Predictions of a model fitted to DFT for real and hypothetical materials (not simulated directly)

ML-DFT (r2SCAN) run on Cs1 Ga1 O10 P2 U1 (P-1) finished: electronic permittivity = 2.68
ML-DFT (r2SCAN) run on Ag2 La3 Sn4 (C2/m) finished: shear modulus = 34.9 GPa
ML-hybrid DFT (HSE06) run on In1 O4 Si1 Y1 (Pnma), (013) face, from the bulk band edges finished: ionization potential = 5.45 eV
ML-r2SCAN+rVV10 run on Cs1 Rh6 Te2 (P4/mmm), (211) face finished: surface energy = 1.03 J/m²
ML-r2SCAN+rVV10 run on film of rhombohedral B (01-12) on rhombohedral Bi4Te3 (10-11) (remark: this method failed a lab check) finished: work of separation = 1.83 J/m²
ML-DFT (r2SCAN) run on Ba1 O6 Pt3 (Cmmm) finished: hole mass = 0.86 m_e
ML-DFT (r2SCAN) run on Al2 Ir2 Sr3 (Pbcm) finished: energy of formation = -0.52 eV per atom
ML-DFT (r2SCAN) run on Na2HfTe3O12 (C2/m) finished: hole mass = 2.64 m_e
ML-hybrid DFT (HSE06) run on P1 Te3 Y3 (P21/c) finished: estimated band gap = 0.85 eV
ML-r2SCAN+rVV10 with HSE06 band edges run on trigonal GeO2 (10-10) deposited on orthorhombic CaNb2O4 (010) finished: valence offset (film less substrate) = -4.37 eV
ML-hybrid DFT (HSE06) run on silver aluminum selenide (I-42d), aluminum-on-selenium antisite (remark: further charges may be stable) finished: transition level above valence band (0/-1) = 1.74 eV
ML-HSE06 with spin–orbit coupling run on In0.5Ga0.5As/In0.6875Ga0.3125As0.3125P0.6875 on InP(001) (remark: this method failed a lab check) finished: hole barrier from the first layer into the second = 0.22 eV
ML-DFT (r2SCAN) run on P3 Se4 (I-43d), (332) face finished: work function = 4.83 eV
ML-r2SCAN, quasi-harmonic to first order run on Ag3 Ca2 Cu1 La4 (Pmm2) finished: mean linear thermal expansion at 300 K by r2SCAN = 13.9 10⁻⁶/K
ML-r2SCAN+rVV10 run on Ca3SSe2 (Immm), (001) surface finished: ionization potential = 5.00 eV
ML-r2SCAN+rVV10 run on bilayer AuMoS4 (remark: this method failed a lab check) finished: work of separation = 0.316 J/m²
an ML model of the study of adsorption in HSE06+D4 (starting from r2SCAN's structures) run on Li1 Se3 Ti2 (R-3c), (11-20) face finished: adsorption energy of C by HSE06+D4 = 3.44 eV
ML-DFT (r2SCAN) run on HgTaF7 (P1), at 300 K finished: isotopically pure lattice thermal conductivity = 0.74 W/(m K)
ML-DFT (r2SCAN) run on Ba3 Ca1 In4 Sc1 Sr3 (Amm2) finished: bulk modulus = 22.5 GPa
ML-DFT (r2SCAN) run on zirconium in ruthenium at 500 K finished: free energy of segregation to grain boundaries = -0.66 eV
ML-r2SCAN+rVV10 run on C2H7N4O5PMg (P21/c) finished: shear modulus = 16.4 GPa
ML-r2SCAN with HSE06's shift run on amorphous Si31Ga28W25Zn16 oxide (remark: a learned potential made the glass; this method failed a lab check) finished: estimated Tauc gap = 4.47 eV
ML-r2SCAN+rVV10 run on glassy germanium-antimony-tellurium-selenium (31 at.% Ge, 15 at.% Sb, 30 at.% Te and 24 at.% Se) (remark: a learned potential made the glass) finished: density = 5.32 g/cm³
ML-hybrid DFT (HSE06) run on I1 La1 O9 V2 (Pbcm), molybdenum atom occupying a vanadium lattice site (remark: further charges may be stable) finished: transition level above valence band (+1/0) = 2.93 eV